Values estimated by a neural network:

When the (20-1) surface of NbCoB [P21/m] is calculated with an ML model of the study of adsorption in HSE06 (starting from r2SCAN's structures), the E<sub>ads</sub>(O) from HSE06 is -1.9 eV.
We ran ML-r²SCAN on Au23Ga20 [R-3m] and found that its estimated E<sub>gap</sub> is 0.0 eV.
When AgFe4InSe8 [F-43m] is calculated with ML-r²SCAN, the formation energy is -0.4 eV atom⁻¹.
We ran ML-r2SCAN+rVV10 on Sc<sub>2</sub>AsN [#64] and found that its formation energy is -1.8 eV atom⁻¹.
When TbAgSe<sub>2</sub> [#109] is calculated with ML-HSE06 (remark: 4f levels left out), the estimated E<sub>gap</sub> is 1.4 eV.
We ran ML-r²SCAN on Br in Ru at 750 K and found that its grain boundary segregation free energy is -1.6 eV.
We ran ML-r²SCAN on ordered Rb<sub>0.5</sub>K<sub>0.5</sub>IrO<sub>4</sub> [#12] and found that its electron effective mass is 11 m0.
When a-Ta<sub>0.65</sub>La<sub>0.31</sub>Al<sub>0.04</sub>O<sub>2.15</sub> is calculated with ML-r2SCAN+rVV10 (remark: a learned potential made the glass), the formation energy E<sub>f</sub> is -3.3 eV atom⁻¹.
When ordered Ga<sub>1.5</sub>Al<sub>0.5</sub>O<sub>3</sub>(1 1 1) [#206] is calculated with ML-r²SCAN, the ionization energy is 7.0 eV.
When ScC<sub>3</sub>Bi<sub>4</sub> [#166] is calculated with ML-r2SCAN+rVV10, the formation energy is -0.1 eV atom⁻¹.
We ran ML-r2SCAN+U on Sr<sub>5</sub>Mg<sub>5</sub>O<sub>13</sub> [#83] (at 300 K) and found that its isotopically pure lattice thermal conductivity is 4 W/(m·K).
When HfFe<sub>4</sub>Al [#216] is calculated with ML-r²SCAN, the estimated E<sub>gap</sub> is 0.0 eV.
We ran ML-r²SCAN on a-Si<sub>0.41</sub>Y<sub>0.31</sub>Al<sub>0.28</sub>O<sub>1.71</sub> (remark: a learned potential made the glass) and found that its estimated band gap E<sub>g</sub> including band-tail states is 4.6 eV.
We ran ML-r2SCAN+rVV10 on Tl(0001) in contact with Sr-ended SrZrO<sub>3</sub>(101) (orthorhombic perovskite type) (remark: this method failed a lab check) and found that its ideal work of separation (W<sub>sep</sub>) is 0.6 J/m².
We ran ML-r2SCAN+rVV10 on KNaSc<sub>2</sub>CdCl<sub>10</sub> [#194] and found that its hole effective mass is 5 m0.
We ran ML-r²SCAN on L21 Pd<sub>2</sub>HfGa(1 1 0) and found that its surface energy σ is 1.5 J/m².
We ran ML-HSE06 on LaYRu<sub>4</sub> [#160] and found that its estimated E<sub>gap</sub> is 0.0 eV.
We ran ML-r2SCAN+rVV10 on a learned potential's paths on Cu vacancy diffusion in La3CuSnSe7 [P63] (ion charge: 1, path: the easiest) and found that its migration barrier E<sub>m</sub> is 0.6 eV.
We ran ML-r2SCAN+rVV10 on NaAgPbCl<sub>4</sub> [#35] and found that its hole effective mass is 1.7 m0.
When CaZn<sub>2</sub>MnF<sub>8</sub> [#82] is calculated with ML-r2SCAN+U, the electron effective mass is 0.5 m0.
When Y<sub>3</sub>Sb<sub>15</sub>Te<sub>29</sub> [#164] is calculated with ML-r2SCAN+D4, the shear modulus of elasticity is 17 GPa.
When CaCd<sub>5</sub>O<sub>6</sub> [#40] is calculated with ML-HSE06, the electronic dielectric constant is 4.4.
We ran ML-r²SCAN on CaRh<sub>2</sub>Si<sub>2</sub> [#139] and found that its estimated E<sub>gap</sub> is 0.0 eV.
We ran ML-r²SCAN on Zn<sub>2</sub>Be<sub>5</sub>O<sub>7</sub> [#5] (at 300 K) and found that its isotopically pure lattice thermal conductivity is 32 W/(m·K).